| compound | symmetry | system | theory | remark | result |
|---|---|---|---|---|---|
| CaBe13 | Fm-3c, cubic | - | ML-r2SCAN meta-GGA | - | intrinsic resistivity at 300 K 15 μΩ cm |
| LiInTe2 | I-42d | Li vacancy, in the growth that favours it most | ML-r2SCAN+rVV10 with HSE06 band edges | further charges may be stable | formation energy ΔE_f with the Fermi level at the center of the bandgap 0.4 eV |
| NaCu2ScF8 | C2/m, monoclinic | - | ML-r2SCAN+U | - | hole effective mass m_h* 16 m₀ |
| Al9In8Ga3N20 | P63mc, hexagonal | - | ML-r2SCAN meta-GGA | - | bulk modulus B 176 GPa |